At the ML-r2SCAN+rVV10 level, a-C₃₈Si₆₂ (mass density 2.359 g cm⁻³) (remark: a learned potential made the glass) shows a tensile modulus of 158 GPa.
At the ML-r2SCAN+D3 level, amorphous As37Te63 (remark: a learned potential made the glass) shows a formation energy per atom (ΔEf) of 0.1 eV/atom.
According to ML-r2SCAN+rVV10, amorphous GeO₂-doped TiO₂ (9 mol% GeO₂) (remark: a learned potential made the glass) has a mass per unit volume of 3.9 g cm⁻³.
At the ML-r2SCAN+rVV10 level, Fe₄Hg₄Po₃Te₂S₃ (P4bm, no. 100) shows an estimated band gap Eg of 0.0 eV.